A fitted model's guesses for possibly hypothetical materials (not calculations):

* Ru$_{2}$BiP in Pmmn: ML-r²SCAN G 56 GPa
* Ba$_{2}$AcPt in Pnma, (114) face: ML-r²SCAN E$_{vac}$ − E$_{F}$ 2.42 eV
* monolayer Bi$_{2}$Te$_{3}$/TiN(110): ML-r²SCAN+rVV10 with HSE06 band edges (remark: this method failed a lab check) φ$_{Bn}$ -0.88 eV
* ZrO$_{2}$/AlBe interface, with 4.5 O/nm² at the interface: ML-r²SCAN (remark: a learned potential made the glass) unrelaxed work of separation 3.60 J m⁻²
* amorphous Zr55Al24P15Te6 oxide: ML-r²SCAN with HSE06's shift (remark: a learned potential made the glass; this method failed a lab check) estimated E$_{Tauc}$ 4.99 eV
* Sn$_{5}$HfTi$_{4}$O$_{15}$ in Cmm2, $\mathrm{V_{O}}^{0}$ center, μ_O at the O-rich limit: ML-r²SCAN+U formation enthalpy 5.17 eV
* CaTe in P63mc, neutral Te vacancy, Te-rich: ML-r²SCAN+rVV10 formation enthalpy 4.40 eV
* Mg$_{5}$AlZn$_{2}$CuRh in P1: ML-r²SCAN bulk elastic modulus 72 GPa
* melt-quenched amorphous Te$_{24}$Ge$_{27}$Sn$_{49}$: ML-r²SCAN+rVV10 (remark: a learned potential made the glass) density 5.86 g/cm³
* P4/ncc Sr3SiO5(100) on I4/mmm BaO2(001): ML-r²SCAN+rVV10 with HSE06 band edges valence band offset ΔE$_{v}$ (positive if lower in BaO$_{2}$) 0.50 eV
* RhGe/diamond(111): ML-r²SCAN with HSE06 band edges (remark: this method failed a lab check) φ$_{Bn}$ 4.35 eV
* Cs2VSe2O in C2/m: ML-r²SCAN+rVV10 effective mass of electrons 5.4 m_e
* PbGdFeTiO$_{6}$ in P2$_{1}$: ML-r²SCAN ε$_{∞}$ (r2SCAN) 6.52
* Mg$_{3}$Sc$_{2}$Os$_{2}$PdW$_{10}$ in C2/m: ML-r²SCAN heat of formation -0.06 eV atom⁻¹
* La$_{3}$RuSn$_{2}$ in Pnma: ML-r²SCAN heat of formation -0.71 eV atom⁻¹
* Ba$_{4}$TiSb$_{4}$ in P4$_{2}$/nmc, $\mathrm{V_{Sb}}$ center, at the allowed chemical potentials that minimize its formation energy: ML-r²SCAN+rVV10 with HSE06 band edges (remark: further charges may be stable) defect formation enthalpy with the Fermi energy at midgap 1.35 eV
* melt-quenched amorphous P$_{9}$As$_{9}$Se$_{82}$: ML-r²SCAN (remark: a learned potential made the glass) low-frequency dielectric constant 9.7
* YPd$_{3}$/BeTe(110): ML-r²SCAN interfacial energy σ 0.15 J m⁻²
* melt-quenched amorphous As$_{49}$Te$_{51}$: ML-r²SCAN+D3 (remark: a learned potential made the glass) formation energy E$_{f}$ 0.12 eV atom⁻¹
* RbSb$_{2}$Se$_{4}$ in P$\bar{1}$: ML-G0W0 with spin-orbit coupling estimated band gap 1.70 eV
* (Mo,Ce)O$_{x}$-inserted amorphous SiO$_{2}$/HfO$_{2}$ (inserted cations: 75% Mo, 25% Ce): ML-r²SCAN (remark: a learned potential made the glass; this method failed a lab check; the HfO2 is largely crystalline) Vth change -0.395 V
* MoS$_{2}$(0001) (P6$_{3}$/mmc) on AlTaO$_{4}$(001) (Pbcn): ML-r²SCAN+rVV10 with HSE06 band edges valence band offset ΔE$_{v}$ (positive if lower in AlTaO$_{4}$) 3.17 eV
* SiO$_{2}$/Pd$_{3}$Mn interface: ML-r²SCAN (remark: a learned potential made the glass; this method failed a lab check) effective work function 4.62 eV
* Fr$_{8}$HfMo$_{6}$O$_{24}$ in C2/m: ML-r²SCAN bulk elastic modulus 23.3 GPa